Machine-learning estimates, not calculations

Crystal, Method, Remark, Result
cubic Si(111) with an orthorhombic Pd₇Se₄(010) overlayer, ML-estimated r²SCAN+rVV10, this method failed a lab check: work of separation, separation work 2.63 J/m²
tetragonal V₃B₂(110) with a β-W(110) overlayer, ML-estimated r²SCAN+rVV10, -, separation work 5.83 J/m²
HfSi₂(111) covered by Ca(111), ML-estimated r²SCAN+rVV10, "this method has passed no lab check, and failed one on pairs that react", ideal work of separation (W_sep) 2.29 J/m²
monoclinic BiSe₂(100) with a tetragonal Sn(100) overlayer, ML-estimated r²SCAN+rVV10, this method failed a lab check: work of separation, separation work 0.81 J/m²
cubic AuZn(100) with a cubic CoSi(100) overlayer, ML-estimated r²SCAN+rVV10, -, separation work 2.96 J/m²
hexagonal Ti₅Si₃(101̄1) with a tetragonal MnPd(110) overlayer, ML-estimated r²SCAN+rVV10, -, separation work 3.4 J/m²
β-Ta₂N(0001) with an α-Ti₃AlC₂(0001) overlayer, ML-estimated r²SCAN+rVV10, -, separation work 6.16 J/m²
L10 MnPt(001) with a hexagonal Ru₂B₃(101̄2) overlayer, ML-estimated r²SCAN+rVV10, -, separation work 4.57 J/m²
cubic ScPtSb(110) with a B2 YAg(100) overlayer, ML-estimated r²SCAN+rVV10, this method failed a lab check: work of separation, separation work 2.5 J/m²
antifluorite Na₂Te(111) with a WC-type MoP(101̄0) overlayer, ML-estimated r²SCAN+rVV10, this method failed a lab check: work of separation, separation work 0.51 J/m²
VSi-terminated V₃Si(001) covered by Ni(001), ML-estimated r²SCAN+rVV10, "this method has passed no lab check, and failed one on pairs that react", ideal work of separation (W_sep) 4.91 J/m²
fluorite-type NiSi₂(110) with a cubic HfRu(100) overlayer, ML-estimated r²SCAN+rVV10, -, separation work 4.28 J/m²
V-terminated SrVO₃(001) covered by W(110), ML-estimated r²SCAN+rVV10, "this method has passed no lab check, and failed one on pairs that react", ideal work of separation (W_sep) 3.13 J/m²
Pm-3m VIr3(100) on Fm-3m Na2S(111), ML-estimated r²SCAN+rVV10, this method failed a lab check: work of separation, separation work 1.19 J/m²
tetragonal Ir₃Si(101) with a hexagonal Tc(0001) overlayer, ML-estimated r²SCAN+rVV10, -, separation work 5.48 J/m²
orthorhombic InGaN₂(100) [wurtzite (11-20)] with a cubic MgAg(110) overlayer, ML-estimated r²SCAN+rVV10, this method failed a lab check: work of separation, separation work 2.09 J/m²
trigonal SiO₂(101̄1) with a cubic BaSe(100) overlayer, ML-estimated r²SCAN+rVV10, -, separation work 1.47 J/m²
Fd-3m LaMg2(111) on Fd-3m LiGa(100), ML-estimated r²SCAN+rVV10, -, separation work 1.74 J/m²
TiAl(101) on Al2SiO5(101) (andalusite structure), ML-estimated r²SCAN+rVV10, this method failed a lab check: a work of adhesion's change between two substrates, ideal work of separation (W_sep) 1.22 J/m²
cubic Mg₂Sn(110) with a B2 ErMg(100) overlayer, ML-estimated r²SCAN+rVV10, this method failed a lab check: work of separation, separation work 1.74 J/m²
tetragonal InBi(001) with a TiSi₂(111) [Fddd] overlayer, ML-estimated r²SCAN+rVV10, -, separation work 0.75 J/m²
tetragonal Si₃Ge(112) [diamond structure (110)] with a cubic LuMg(100) overlayer, ML-estimated r²SCAN+rVV10, this method failed a lab check: work of separation, separation work 3.01 J/m²
I4/mcm Ta5Ge3(110) on Pnma Co2Si(001), ML-estimated r²SCAN+rVV10, -, separation work 4.46 J/m²
rhombohedral MnTiO₃(011̄2) with a hexagonal InN(101̄0) overlayer, ML-estimated r²SCAN+rVV10, -, separation work 1.41 J/m²
Pm-3m FeNi3(111) on I41/amd Sn(100), ML-estimated r²SCAN+rVV10, -, separation work 2.75 J/m²
Pmmn RuB2(001) on P3121 Te(10-10), ML-estimated r²SCAN+rVV10, this method failed a lab check: work of separation, separation work 2.08 J/m²
PtCoO₂(112̄0) covered by Sc(0001), ML-estimated r²SCAN+rVV10, "this method has passed no lab check, and failed one on pairs that react", ideal work of separation (W_sep) 5.06 J/m²
monoclinic TaTe₂(201̄) with a tetragonal MoO₂(101) overlayer, ML-estimated r²SCAN+rVV10, -, separation work 0.7 J/m²
HfO₂(001) [Pbca] with a β-W(100) overlayer, ML-estimated r²SCAN+rVV10, this method failed a lab check: work of separation, separation work 2.78 J/m²
wurtz-stannite Cu₂CdSiSe₄(010) with a bcc Mo(100) overlayer, ML-estimated r²SCAN+rVV10, this method failed a lab check: work of separation, separation work 2.55 J/m²
zinc-blende BeTe(100) with a hexagonal TaSi₂(0001) overlayer, ML-estimated r²SCAN+rVV10, this method failed a lab check: work of separation, separation work 1.71 J/m²
tetragonal AlInP₂(100) [zincblende (110)] with a tetragonal Sr₂ZnN₂(001) overlayer, ML-estimated r²SCAN+rVV10, -, separation work 1.11 J/m²